Output of a DFT surrogate for known or invented materials (not first-principles results):

With ML-HSE06, we obtain for K3ScP2(110) [Ibam] (from the bulk band edges) an ionization potential (IP) of 2.09 eV. Calculations on Ca3Ti2O7(110) [C222_1] (from the bulk band edges) with ML-HSE06 yield an ionization potential (IP) of 6.74 eV. Calculations on Sr4Ga4SnSe12(100) [P-42_1c] (from the bulk band edges) with ML-HSE06 yield an ionization potential (IP) of 5.93 eV. With ML-HSE06, we obtain for RbAgF2(110) [C2/c] (from the bulk band edges) an ionization potential (IP) of 5.51 eV. Calculations on the (100) surface of Ca3Al2N4 [C2/c] (from the bulk band edges) with ML-HSE06 yield an ionization potential (IP) of 2.47 eV. With ML-r2SCAN, we obtain for the (001) surface of Rb2NbO3Cl [C2/c] (from the bulk band edges) an ionization potential (IP) of 6.30 eV. With ML-r2SCAN, we obtain for Ba4Sc2Ti2O11(100) [P4/mmm] (from the bulk band edges) an ionization potential (IP) of 4.40 eV. With ML-r2SCAN, we obtain for KCsGeO3(100) [Pna2_1] (from the bulk band edges) an ionization potential (IP) of 4.59 eV. Calculations on the (010) surface of AgRuO(PO4) [Pmc21] (from the bulk band edges) with ML-r2SCAN yield an ionization potential (IP) of 6.12 eV. With ML-r2SCAN, we obtain for the (10-11) surface of In2AcAs3O12 [P63/m] (from the bulk band edges) an ionization potential (IP) of 7.70 eV. With ML-HSE06, we obtain for Cd2TeSe(0001) [P-3] (from the bulk band edges) an ionization potential (IP) of 5.95 eV. With ML-HSE06, we obtain for Mg2ScAlO5(11-20) [R3m] (from the bulk band edges) an ionization potential (IP) of 6.54 eV. With ML-HSE06, we obtain for BaMgSi2Ge3O12(001) [I4/mmm] (from the bulk band edges) an ionization potential (IP) of 5.83 eV. Calculations on the (211) surface of HgGa2S4 (mercury thiogallate) [Fd-3m] (from the bulk band edges) with ML-HSE06 yield an ionization potential (IP) of 6.94 eV. With ML-r2SCAN, we obtain for MgSiAsP(001) [I2_12_12_1] (from the bulk band edges) an ionization potential (IP) of 5.69 eV. With ML-HSE06, we obtain for Bi8Se3Te9(01-1) [P-1] (from the bulk band edges) an ionization potential (IP) of 5.20 eV. Calculations on the (100) surface of SrBi2Ta2O9 (strontium bismuth tantalate) [Cmc2_1] (from the bulk band edges) with ML-r2SCAN+rVV10 yield an ionization potential (IP) of 7.84 eV. With ML-r2SCAN+U, we obtain for Cs2VF6(010) [Cmcm] (from the bulk band edges) an ionization potential (IP) of 4.80 eV. With ML-HSE06, we obtain for CuFeCl4(001) [P2_1/c] (from the bulk band edges) an ionization potential (IP) of 7.51 eV. With ML-r2SCAN, we obtain for the (110) surface of FeF3 [Pm-3m] (from the bulk band edges) an ionization potential (IP) of 10.85 eV. With ML-HSE06, we obtain for TiSi2O6(010) [P-1] (from the bulk band edges) an ionization potential (IP) of 9.19 eV. With ML-HSE06, we obtain for Rb3NaGaO4(001) [P2_1/c] (from the bulk band edges) an ionization potential (IP) of 3.71 eV. With ML-HSE06, we obtain for Zn2HgSe3(010) [Cc] (from the bulk band edges) an ionization potential (IP) of 6.07 eV. Calculations on β-zirconium oxide phosphate(001) (from the bulk band edges) with ML-r2SCAN yield an ionization potential (IP) of 8.51 eV.